crystal	symmetry	theory	remark	result
NbC (100) contact on CaSb2O6 (10-12)	-	ML-r²SCAN+rVV10 with HSE06 band edges	this method failed a lab check	electron barrier 0.69 eV
SrF2 (110)/SrWO4 (001)	-	ML-r²SCAN+rVV10 with HSE06 band edges	-	valence offset (film less substrate) -1.59 eV
t-ZrO2 (101) deposited on WSe2 (0001)	-	ML-r²SCAN+rVV10	this method failed a lab check	work of separation 0.40 J/m²
Sr solute in Cu at 400 K	-	ML-DFT-r2SCAN	-	free energy of segregation to grain boundaries -2.00 eV
Na3Mg2SbO6	#12	ML-r²SCAN, quasi-harmonic to first order	-	mean linear thermal expansion at 300 K by r2SCAN 14.4 10⁻⁶/K
amorphous Sn44Ga32Si17Mg7 oxide	-	ML-r²SCAN with HSE06's shift	a learned potential made the glass; this method failed a lab check	estimated Tauc gap 3.00 eV
MgAu2O4(001) surface	#20	ML-DFT-r2SCAN	-	surface energy 1.20 J/m2
melt-quenched amorphous silicon magnesium scandium oxynitride (Si0.81Mg0.13Sc0.06O1.455N0.257)	-	an ML model of a learned potential	-	density 2.51 g/cm³
BaSb2O6 (11-20)/GeSe (100)	-	ML-r²SCAN+rVV10 with HSE06 band edges	-	valence offset (film less substrate) -3.53 eV
amorphous Ge27Sn7S37Ta29	-	ML-r²SCAN+rVV10	a learned potential made the glass	Young's modulus 69 GPa
ErNi5Si3	#62	ML-DFT-r2SCAN	4f levels left out	estimated band gap 0.00 eV
melt-quenched amorphous Ta0.64Sr0.18Hf0.14Lu0.04Ox	-	ML-r²SCAN+rVV10	a learned potential made the glass	formation energy -3.24 eV/atom